crystal	space group	theory	result
ScGeTe₃	P2₁/m, monoclinic	ML-r2SCAN, from the Fermi surface	directionally averaged Drude plasma energy 2.24 eV
WCrSi	Fmmm	ML-r²SCAN	plasma energy 2.22 eV
Ca₄Cu₂NiIr₂Pt₂	R3, rhombohedral	ML-r²SCAN	plasma energy 2.67 eV
NiAu₄Zn₂Al	R3̄m, rhombohedral	ML-r²SCAN	plasma energy 7.18 eV
Fe₂CoNi₃	Cmmm, orthorhombic	ML-r²SCAN	plasma energy 6.54 eV
Zn₂GaO₄	Fd3̄m, cubic	ML-r2SCAN+U	plasma energy 1.98 eV
Ag2PdAl	F-43m	ML-r²SCAN	plasma energy 8.29 eV
ScRuGe	P6̄2m, hexagonal	ML-r²SCAN	plasma energy 2.75 eV
Tb2HfBiC	P4/mnc	ML-r²SCAN	plasma energy 3.60 eV
Ca₃GaAl	Cmcm, orthorhombic	ML-r²SCAN	plasma energy 4.11 eV
Y₁₂BiPd₄C₂O₄	Fm3̄m, cubic	ML-r²SCAN	plasma energy 2.07 eV
ZrIrSe	Immm, orthorhombic	ML-r²SCAN	plasma energy 3.48 eV